Crystal & Theory & Minimum atom–atom distance between film and substrate [Å] \\
\hline
ZrSi2 (021) deposited on BaSnO3 (100) & ML-r²SCAN+rVV10 & 1.69 \\
Ta (110) deposited on Ag3PSe4 (110) & ML-r²SCAN+rVV10 & 2.51 \\
NdSF (001) deposited on CoAsS (120) & ML-r²SCAN+rVV10 & 2.39 \\
TiAl (101) deposited on Cu2CdSiS4 (010) & ML-r²SCAN+rVV10 & 2.37 \\
TiSe (10-10) deposited on Lu2WO6 (001) & ML-r²SCAN+rVV10 & 1.88 \\
P42/mnm GeO2(100) on Pnma YF3(010) & ML-r²SCAN+rVV10 & 1.98 \\
Ti3Al (10-10) deposited on CoCr2O4 (100) & ML-r²SCAN+rVV10 & 1.89 \\
BaZrO3 (110) deposited on InSb (110) & ML-r²SCAN+rVV10 & 2.16 \\
DyNiSb (100) deposited on triclinic HfZrO4 (001) [baddeleyite (001)], coincidence cell 2 & ML-r²SCAN+rVV10 & 1.93 \\
GaPO4 (10-10) deposited on Cs2PbCl6 (100) & ML-r²SCAN+rVV10 & 2.68 \\
R-3m NaErS2(10-14) on Pnma BaI2(100) & ML-r²SCAN+rVV10 & 3.05 \\
Ta (110) deposited on MoN (0001) (P-6m2), coincidence cell 2 & ML-r²SCAN+rVV10 & 2.33 \\
Cs2GeF6 (111) deposited on SrTiO3 (100) & ML-r²SCAN+rVV10 & 2.43 \\
VP (10-10) deposited on cubic ZnS (110), coincidence cell 2 & ML-r²SCAN+rVV10 & 2.27 \\
NiMnSb (110) deposited on Pb2ZrTiO6 (110) [perovskite (100)] & ML-r²SCAN+rVV10 & 1.96 \\
Im-3m Ta(111) on C2/m As2Te3(001) & ML-r²SCAN+rVV10 & 2.55 \\
Fm-3m YN(100) on Fm-3m FeS(100) & ML-r²SCAN+rVV10 & 1.99 \\
MnSb (10-10) deposited on Na2HgO2 (001) & ML-r²SCAN+rVV10 & 3.13 \\
Ca2SnO4 (101) deposited on TaON (100) & ML-r²SCAN+rVV10 & 1.95 \\
In (101) deposited on Mg2Sn (110) & ML-r²SCAN+rVV10 & 2.94 \\
TiN (100) deposited on TaON (100) & ML-r²SCAN+rVV10 & 1.97 \\
NdN (100) deposited on Ba3TiS5 (001) & ML-r²SCAN+rVV10 & 2.63 \\
WN (10-10) deposited on VTc (100) & ML-r²SCAN+rVV10 & 1.97 \\
Y4C5 (010) deposited on hexagonal Si3N4 (0001) & ML-r²SCAN+rVV10 & 1.78 \\